ML-r2SCAN predicts that HfTa$_3$Au$_3$(001) surface (C2/m, monoclinic) has a work function φ of 4.4 eV.
ML-r2SCAN predicts that the (113) surface of ZrZnS4N6 (P-4m2) has a surface energy γ of 0.4 J m⁻².